Machine-learning estimates, not calculations

baddeleyite (ZrO2), interstitial Li complexed with Zr-site Al (Li_i–Al_Zr) / ML-HSE06 hybrid DFT / pairing energy for Fermi level at the conduction band minimum (isolated defects minus complex): 0.75 eV